Surrogate-model predictions

Mo(100) [Im-3m] grown on Ca2Ge(011) [Pnma] by estimated r2SCAN+rVV10 (remark: this method failed a lab check: work of separation) -> ideal work of separation 2.13 J/m2
Zr(0001)–NaF(001) interface by estimated r2SCAN+rVV10 (remark: this method failed a lab check: a work of adhesion's change between two substrates) -> ideal work of separation 0.59 J/m2
LaAlO3(01-12) [R-3c] grown on Bi2SiO5(110) [Cmc21] by estimated r2SCAN+rVV10 -> ideal work of separation 1.62 J/m2
TiO2(101) [I41/amd] grown on MgGeN2(100) [Pna21] by estimated r2SCAN+rVV10 -> ideal work of separation 1.89 J/m2
Ti2N(110) [P42/mnm] grown on La2SiO5(100) [P21/c] by estimated r2SCAN+rVV10 (remark: this method failed a lab check: work of separation) -> ideal work of separation 1.43 J/m2
BaSb2O6(10-12) [P-31m] grown on RbI(100) [Fm-3m] by estimated r2SCAN+rVV10 -> ideal work of separation 0.54 J/m2
AlGaN2(010) [Pmc21] [wurtzite (10-10)] grown on CuAlTe2(103) [I-42d] by estimated r2SCAN+rVV10 -> ideal work of separation 0.98 J/m2
Fm-3m Al(110) on Im-3m Ta(111) by estimated r2SCAN+rVV10 -> ideal work of separation 4.54 J/m2
LaRu2(110) [Fd-3m] grown on RbIO3(11-20) [R3m] by estimated r2SCAN+rVV10 (remark: this method failed a lab check: work of separation) -> ideal work of separation 3.01 J/m2
TaGe2(0001) [P6222] grown on Ti2AlN(0001) [P63/mmc] by estimated r2SCAN+rVV10 -> ideal work of separation 5.25 J/m2
NbSb2(20-1) [C2/m] grown on SnO2(101) [P42/mnm] by estimated r2SCAN+rVV10 (remark: this method failed a lab check: work of separation) -> ideal work of separation 1.4 J/m2
Cu(110) [Fm-3m] grown on Cu2ZnSiTe4(110) [I-42m] by estimated r2SCAN+rVV10 (remark: this method failed a lab check: work of separation) -> ideal work of separation 1.39 J/m2
Pm-3m YPt3(110) on P4/mmm TaRu(110) by estimated r2SCAN+rVV10 -> ideal work of separation 5.02 J/m2
ZnIn2Se4(100) [I-4] grown on TlF(100) [Pbcm] by estimated r2SCAN+rVV10 -> ideal work of separation 0.14 J/m2
Ni(001) on HfN(110) (rock salt structure) by estimated r2SCAN+rVV10 (remark: this method has passed no lab check, and failed one on pairs that react) -> ideal work of separation 4.02 J/m2
NbN(100) [Fm-3m] grown on Cs2HgO2(110) [I4/mmm] by estimated r2SCAN+rVV10 (remark: this method failed a lab check: work of separation) -> ideal work of separation 1.19 J/m2
LaTaO4(100) [P21/c] grown on KF(100) [Fm-3m] by estimated r2SCAN+rVV10 -> ideal work of separation 0.84 J/m2
Tc(0001) [P63/mmc] grown on BaNb7O9(001) [P4/mmm] by estimated r2SCAN+rVV10 -> ideal work of separation 1.85 J/m2
MgAu(110) [Pm-3m] grown on CdS(110) [F-43m] by estimated r2SCAN+rVV10 (remark: this method failed a lab check: work of separation) -> ideal work of separation 0.99 J/m2
Fd-3m ZrMo2(110) on Pnma Ru2Si(010) by estimated r2SCAN+rVV10 -> ideal work of separation 4.91 J/m2
Ce(001)–S-terminated Ti2SC(0001) interface by estimated r2SCAN+rVV10 (remark: this method has passed no lab check, and failed one on pairs that react) -> ideal work of separation 3.21 J/m2
SrSn(010) [Cmcm] grown on BiTaO4(110) [Pnna] by estimated r2SCAN+rVV10 (remark: this method failed a lab check: work of separation) -> ideal work of separation 1.51 J/m2
In(101) on LiGaO2(010) (β-NaFeO2 structure) by estimated r2SCAN+rVV10 (remark: this method failed a lab check: a work of adhesion's change between two substrates) -> ideal work of separation 0.92 J/m2
TaN(100) [Fm-3m] grown on TlInTe2(211) [I4/mcm] by estimated r2SCAN+rVV10 (remark: this method failed a lab check: work of separation) -> ideal work of separation 1 J/m2